Sc3GaO (scandium gallium oxide) (Pm-3m, No. 221) was studied in ML-r2SCAN, where its shear modulus μ equals 73 GPa.
As2Rb4S2Zn3 (C2/m, No. 12) was studied in ML-HSE06+D3, where its enthalpy of formation equals -0.83 eV/atom.
Within ML-r2SCAN+rVV10 with HSE06 band edges, P3121 AlPO4(10-10) on R-3c Cr2O3(01-12) is found to have a valence band offset E_v(AlPO4) − E_v(Cr2O3) of -3.54 eV.
Within ML-r2SCAN, As2F27PSn9 (Pmmm, No. 47) is found to have a conduction-band effective mass of 1.16 m_0.
Within ML-r2SCAN+rVV10, from the Fermi surface, YRh2Si2 (yttrium rhodium silicide) (I4/mmm, No. 139) is found to have a direction-averaged plasma frequency of 4.34 eV.
non-crystalline AlYOx (Al:Y = 95:5) was studied in ML-HSE06 (remark: a learned potential made the glass), where its estimated E_g (with band tails) equals 5.23 eV.
Na3Mn3Sn5 (Cm) was studied in ML-r2SCAN+rVV10, where its enthalpy of formation equals -0.13 eV/atom.
Within ML-r2SCAN, In2(W2O5)(WO3)2 (Pc) is found to have a bulk modulus of 115 GPa.
Fr2HgCl4 (francium mercury chloride) (I4/mmm, No. 139) was studied in ML-HSE06, where its ε_inf equals 3.02.
Within ML-HSE06, non-crystalline Si0.84Sr0.16Ox (remark: a learned potential made the glass) is found to have an estimated E_g (with band tails) of 5.47 eV.
Within ML-RPBE, the intermetallic TaNb5Ti4(001) surface (C2/m, No. 12) is found to have a hydrogen adsorption energy calculated with the RPBE functional of -0.89 eV.
Pm on Cu's site in CuRhO2 (R-3m) was studied in ML-HSE06 (remark: further charges may be stable; 4f levels left out), where its trap level E_t − E_v (+/0) equals 2.13 eV.